Estimated by a model fitted to DFT

When Fm-3m Pt(100) with a Pnma Cr3C2(100) overlayer is calculated with surrogate r2SCAN+rVV10, the work of separation is 5.48 J/m².

When Cmcm SnSe(111) with a P-3m1 TiSe2(0001) overlayer is calculated with surrogate r2SCAN+rVV10 (remark: this method failed a lab check: work of separation), the work of separation is 0.35 J/m².

When P63/mmc NbSe2(0001) with a P4/mmm BaNb4O6(001) overlayer is calculated with surrogate r2SCAN+rVV10, the work of separation is 1.26 J/m².

We ran surrogate r2SCAN+rVV10 on R-3m BaGeF6(10-10) with a Fm-3m NaF(100) overlayer and found that its work of separation is 0.31 J/m².